# Neural-network predictions for materials that may not exist (not first-principles results)

Si0.875Ge0.125/In0.25Ga0.75As on GaAs(110) by ML-HSE06+SOC (remark: this method failed a lab check) => valence band offset (Si₀.₈₇₅Ge₀.₁₂₅ relative to In₀.₂₅Ga₀.₇₅As) -0.1 eV
Ca₇CuGe₂O₁₂ in No. 5, one calcium and one copper atom with their lattice sites swapped, charge: 0 by ML-r2SCAN => swap energy ΔE_swap for two nearby atoms 0.6 eV
Ti₄In₃GaO₁₄ in No. 193 by ML-HSE06 (remark: without LO-TO splitting) => ω_max(Γ) 817 cm⁻¹
NaI in Fm-3m, (331) surface by ML-r2SCAN+rVV10 => E_vac − E_VBM 6.1 eV
Mg6Ir2Pt in P-3m1 by ML-r2SCAN => predicted Eg 0.0 eV
crystalline PtC on top of amorphous Al₂O₃ by ML-r2SCAN (remark: a learned potential made the glass) => work of separation with slabs frozen at the interface geometry 1.5 J m⁻²
PbTiO₃–BaTiO₃ heterointerface, (001) orientation, at the in-plane lattice constant of CaTiO₃ by an ML model of a dielectric-dependent hybrid+SOC (remark: this method failed a lab check) => conduction band offset (BaTiO₃ relative to PbTiO₃) -0.1 eV
a-P₀.₆₆Ba₀.₃₄ by ML-r2SCAN+rVV10 (remark: a learned potential made the glass) => formation energy per atom -0.9 eV atom⁻¹
barite-type rubidium perchlorate by ML-HSE06 => predicted Eg 8.1 eV
CaInSb in No. 129, (001) face by ML-r2SCAN+rVV10 => vacuum work function 4.0 eV
crystalline TaZrN₂ on top of amorphous Al₂O₃ by ML-r2SCAN (remark: a learned potential made the glass) => work of separation with slabs frozen at the interface geometry 1.1 J m⁻²
BaMo5 in P6/mmm, (11-20) surface by ML-r2SCAN => vacuum work function 3.1 eV
thallium niobate (TlNbO₃) in No. 8 by ML-r2SCAN+U => shear elastic modulus 32 GPa
Gd₅Co₂O₁₂ in No. 1 by ML-r2SCAN+U => hole effective mass 6 mₑ
β-Al0.25Ga1.75O3/β-Ga2O3 on β-In0.25Ga1.75O3(010) by an ML model of a dielectric-dependent hybrid+SOC (remark: this method failed a lab check) => conduction band offset (β-Ga₂O₃ relative to β-Al₀.₂₅Ga₁.₇₅O₃) -0.2 eV
MgAg₇Zn₂Sb₂ in No. 65 by ML-r2SCAN => heat of formation 0.0 eV atom⁻¹
bilayer MoLi2Se4 by ML-r2SCAN+rVV10 (remark: this method failed a lab check) => interlayer separation energy 0.23 J m⁻²
Ta₂Al₄SiB₂ in No. 65 by ML-r2SCAN => bulk elastic modulus 161 GPa
Ge/amorphous Sc₀.₇Si₀.₃O₁.₆₅ interface by ML-r2SCAN with hybrid band edges (remark: a learned potential made the glass; this method failed a lab check) => conduction-band offset ΔEc (Sc₀.₇Si₀.₃O₁.₆₅ minus Ge) 3.2 eV
OsW₇Se₁₆ in No. 8 by ML-HSE06+D3 => predicted Eg 0.9 eV
W5As4 in I4/m, W migration by the vacancy mechanism, path: the easiest by ML-r2SCAN on a learned potential's paths => migration energy ΔEm 3.5 eV
monolayer BiOCl on Mo(111) by ML-r2SCAN+rVV10 => unrelaxed interfacial cleavage energy 0.8 J m⁻²
BPN₃H₉ in No. 14 by ML-r2SCAN, quasi-harmonic to first order => mean linear thermal expansion coefficient at 300 K from r2SCAN 26 ×10⁻⁶ K⁻¹
Lu₂BeSi in No. 11, (101̄) face by ML-r2SCAN => vacuum work function 2.9 eV